Estimated by a model fitted to DFT

Calculations on an Au atom occupying a Ge site next to Sb on the Ge site in zinc-blende SiGe [F-43m] (an ordered alloy) with ML-HSE06 yield an equilibrium binding energy at mid-gap of 0.44 eV.
Calculations on Li on the Zn sublattice and an interstitial F atom side by side in wurtzite ZnO with ML-HSE06 yield a binding energy (positive if they attract) (Li_Zn(-1) + F_i(+1) → Li_Zn–F_i(0)) of 1.35 eV.
Calculations on molybdenum in place of one gallium atom paired with nitrogen substituting for arsenic in zinc-blende GaAs [F-43m] with surrogate HSE06 yield a neutral binding energy of 0.45 eV.
With ML-predicted HSE06, we obtain for F on O's site next to interstitial Fe in alpha-quartz SiO2 an energy gain upon F_O(0) + Fe_i(0) → F_O–Fe_i(0) of 1.59 eV.
With surrogate HSE06, we obtain for Al on Hf's site next to a vacancy of Hf in HfZrO4 [Pc] (an ordered alloy) a Fermi-level-dependent binding energy at mid-gap of 0.07 eV.
Calculations on the nearest-neighbour pair of Cl occupying one O site and the C_i defect in β-Ga2O3 [C2/m] with ML-predicted HSE06 yield a binding energy of the pair in charge state +2 of -0.81 eV.
With ML-predicted HSE06, we obtain for the nearest-neighbour pair of substitutional As on the N site and a single F interstitial in wurtzite GaN a complex binding energy, As_N(0) + F_i(-1) → As_N–F_i(-1) of 0.16 eV.
With ML-HSE06, we obtain for F on P's site next to Sn on In's site in zinc-blende InP a Fermi-level-dependent binding energy at the conduction band's bottom of 0.85 eV.
With estimated HSE06, we obtain for Al on C's site next to Cl on C's site in 3C-SiC a binding energy associated with Al_C(-1) + Cl_C(+2) → Al_C–Cl_C(+1) of 1.1 eV.
With ML-HSE06, we obtain for substitutional B on the Y site immediately neighbouring Hf substituting for Y in cubic Y2O3 a charge-conserving binding energy for B_Y(0) + Hf_Y(+1) → B_Y–Hf_Y(+1) of 0.36 eV.
Calculations on La occupying one Ga site and F at a site normally held by Sb side by side in zinc-blende GaSb with surrogate HSE06 yield a binding energy (positive if they attract) (between neutral defects) of 1.28 eV.
With estimated HSE06, we obtain for the 1NN complex of the W-on-Zr substitution with substitutional Ga on the O site in monoclinic ZrO2 [P21/c] a pair binding energy (Ga_O(0) + W_Zr(+1) → Ga_O–W_Zr(+1)) of 1.73 eV.